Calculated results with some random noise added

Calculations on Ag migration by the interstitial mechanism in SiO2 (space group P3221) (α-quartz, charge +1) with approximate r2SCAN meta-GGA yield a migration barrier (along [0 0 1]) of 0.09 eV.
Calculations on Ga hopping between interstitial positions in tetragonal strontium titanium trioxide (space group I4/mcm) (triply positive) with approximate r2SCAN meta-GGA yield a migration barrier (in all three dimensions) of 0.32 eV.